Machine-learning estimates, not calculations

Compound; Method; Remark; Work of separation [J/m^2]
TaNi2(001) grown on ZrN(100); ML-estimated r2SCAN+rVV10; -; 4.15
NiSb(0001) grown on AlB2-type YSi2(10-10); ML-estimated r2SCAN+rVV10; -; 3.05
Ca(001) coating on V2C(111); ML-estimated r2SCAN+rVV10; this method has passed no lab check, and failed one on pairs that react; 2.09
Ga(010) coating on V2C(111); ML-estimated r2SCAN+rVV10; this method has passed no lab check, and failed one on pairs that react; 3.06
P6322 Ni3N(10-11) on R-3m ScAlCO(10-11); ML-estimated r2SCAN+rVV10; this method failed a lab check: work of separation; 2.85
V(110) on B-ended ReB2(0001) (rhenium diboride structure); ML-estimated r2SCAN+rVV10; this method has passed no lab check, and failed one on pairs that react; 5.39
Sm(0001) grown on AlF3(0001); ML-estimated r2SCAN+rVV10; this method failed a lab check: work of separation; 1.03
PtO2(010) grown on CaI2(0001); ML-estimated r2SCAN+rVV10; -; 0.25
SrHBr(001) grown on Hf2N2S(0001); ML-estimated r2SCAN+rVV10; -; 0.31
R32 Ni3S2(21-31) on Fd-3m YIr2(111); ML-estimated r2SCAN+rVV10; -; 2.58
Cmcm BaPdS2(110) on Fdd2 Au2O3(100); ML-estimated r2SCAN+rVV10; -; 1.63
I-4 Zr3Te(110) on R-3m NaHoS2(10-14); ML-estimated r2SCAN+rVV10; this method failed a lab check: work of separation; 1.68
P63/mcm Nb5N6(0001) on Pm-3m YAg(110); ML-estimated r2SCAN+rVV10; -; 2.08
TiRu(100) grown on BaAg5(10-10); ML-estimated r2SCAN+rVV10; -; 2.6
V2O5(001) grown on Li2PdO2(001); ML-estimated r2SCAN+rVV10; -; 0.76
β-W(110) grown on Ti3Ge(110); ML-estimated r2SCAN+rVV10; -; 4.69
ThGe(100) grown on TiO(201); ML-estimated r2SCAN+rVV10; -; 2.11
Hf2S(0001) grown on RuAs2(101); ML-estimated r2SCAN+rVV10; this method failed a lab check: work of separation; 4.07
HfTe3(001) grown on ZnFe2O4(100); ML-estimated r2SCAN+rVV10; this method failed a lab check: work of separation; 0.41
Pnma TiB(001) on P4/mbm Mo3B2(201); ML-estimated r2SCAN+rVV10; -; 5.02
Fm-3m Au(111) on Pnma SrCO3(101); ML-estimated r2SCAN+rVV10; this method failed a lab check: work of separation; 0.49
PbBr2(001) grown on RbYS2(0001); ML-estimated r2SCAN+rVV10; -; 0.22
Ta2Se(001) grown on Ti(0001); ML-estimated r2SCAN+rVV10; -; 2.05
PdHg(110) grown on MgB2(0001); ML-estimated r2SCAN+rVV10; -; 2.54